{"compound": "Na2Si2O5", "space_group": "I-4c2", "method": "ML-r²SCAN", "modulus of rigidity (G) [GPa]": 29.2}
{"compound": "Zn2Ga3Al", "space_group": "Cmmm", "method": "ML-r²SCAN", "modulus of rigidity (G) [GPa]": 14.8}
{"compound": "NbIrAs", "space_group": "P4/nmm", "method": "ML-PBEsol", "modulus of rigidity (G) [GPa]": 79}
{"compound": "Ca4Rh2(SeO3)(OH)12·5H2O", "space_group": "P1", "method": "ML-r2SCAN+rVV10", "modulus of rigidity (G) [GPa]": 22.7}
{"compound": "Ta6O11", "space_group": "P-1", "method": "ML-r2SCAN+U+rVV10", "modulus of rigidity (G) [GPa]": 93}
{"compound": "C5H5BBrF4N", "space_group": "C2/c", "method": "ML-r2SCAN+rVV10", "modulus of rigidity (G) [GPa]": 5.6}
{"compound": "Ir2TiAl", "space_group": "Fm-3m", "method": "ML-r²SCAN", "modulus of rigidity (G) [GPa]": 91}
{"compound": "MnRhPdIn", "space_group": "I-4m2", "method": "ML-r²SCAN", "modulus of rigidity (G) [GPa]": 65}
{"compound": "RbK2ZnH5", "space_group": "I4/mcm", "method": "ML-r²SCAN", "modulus of rigidity (G) [GPa]": 12.7}
{"compound": "LiBa2ScSi2", "space_group": "Ibam", "method": "ML-r2SCAN+rVV10", "modulus of rigidity (G) [GPa]": 21.3}
{"compound": "AlDyO3 perovskite", "method": "ML-PBEsol", "modulus of rigidity (G) [GPa]": 122}
{"compound": "AgZn2InSe4", "space_group": "I-4", "method": "ML-r2SCAN+rVV10", "modulus of rigidity (G) [GPa]": 19.7}
{"compound": "La16Ni8O33", "space_group": "I-4", "method": "ML-r²SCAN", "modulus of rigidity (G) [GPa]": 65}
{"compound": "Sc2TiMn4Co5", "space_group": "I4/m", "method": "ML-r²SCAN", "modulus of rigidity (G) [GPa]": 75}
{"compound": "Rh4Ga5", "space_group": "Immm", "method": "ML-r²SCAN", "modulus of rigidity (G) [GPa]": 67}
{"compound": "SiB3MoRu4", "space_group": "I4122", "method": "ML-r²SCAN", "modulus of rigidity (G) [GPa]": 131}